Neural-network predictions for real and hypothetical materials (not simulated directly)

Q: What does ML-r²SCAN give for Dy$_2$O$_2$Se (I4/mmm, No. 139)?
A: The low-frequency dielectric constant is 20.9.

Task: estimate the ML-HSE06+D3 result for ZnSi$_2$Sn$_3$Ge$_9$ (P1, No. 1).
Answer: low-frequency dielectric constant 16.3

Task: estimate the ML-r²SCAN result for Zr12S9N8O3 (Pnnm).
Answer: low-frequency dielectric constant 28.2

Task: estimate the ML-r²SCAN+U and HSE06 result for Lu$_2$Mn$_2$O$_7$ (P$\bar{6}$m2, No. 187).
Answer: low-frequency dielectric constant 21.6

Q: What does ML-r²SCAN and r²SCAN+rVV10 give for C$_{10}$H$_{12}$N$_2$O$_8$S$_2$ (P$\bar{1}$, No. 2)?
A: The low-frequency dielectric constant is 4.32.

Task: estimate the ML-r²SCAN result for NaLiSi$_6$H$_2$O$_4$ (C2, No. 5).
Answer: low-frequency dielectric constant 7.8

Q: What does ML-r²SCAN give for Rb2U3O8(TeO3)2 (P-1)?
A: The low-frequency dielectric constant is 11.9.

Task: estimate the ML-r²SCAN result for Zr$_9$Ti$_3$Sb$_{16}$Ir$_{16}$ (P2$_1$2$_1$2$_1$, No. 19).
Answer: low-frequency dielectric constant 27.8

Task: estimate the ML-r²SCANh result for BeSn3GeTe2Se3 (P3m1).
Answer: low-frequency dielectric constant 52.8

Q: What does ML-HSE06 give for Sr2Ti3O8 (C2/m)?
A: The low-frequency dielectric constant is 52.8.

Task: estimate the ML-r²SCAN+U, with HSE06's ε∞ result for CaVCo$_2$P$_4$O$_{14}$ (P2$_1$/c, No. 14).
Answer: low-frequency dielectric constant 7.8

Task: estimate the ML-r²SCAN+rVV10 result for Be$_{26}$Ge$_2$SeS$_{28}$ (F$\bar{4}$3m, No. 216).
Answer: low-frequency dielectric constant 8.5